* CdSi<sub>4</sub>O<sub>9</sub> (space group Ccc2): ML-PBE0 predicted smallest direct gap 6.76 eV
* Sr6Sc2Al4O15 (space group C2): ML-DFT-HSE06 predicted smallest direct gap 5.73 eV
* Ca<sub>8</sub>As<sub>2</sub>Te<sub>5</sub> (space group P321): ML-DFT-HSE06 predicted smallest direct gap 2.13 eV
* Tl<sub>2</sub>Ta<sub>3</sub>O<sub>6</sub>(SeO<sub>3</sub>)F<sub>3</sub> (space group P2<sub>1</sub>3): ML-DFT-HSE06 predicted smallest direct gap 5.00 eV